1. Sr₁₀(VO₄)₆S in P3̄, no. 147: ML-DFT-r2SCAN average electron effective mass 14.5 mₑ
2. Cs₁₀KTlF₁₂ in P2₁/m, no. 11: ML-DFT-r2SCAN average electron effective mass 1.43 mₑ
3. KRuH₂Br₈ in C2/m, no. 12: ML-r²SCAN+rVV10 average electron effective mass 2.19 mₑ
4. K₃LiInSb₃S₁₀ in P1, no. 1: ML-r²SCAN+rVV10 average electron effective mass 1.37 mₑ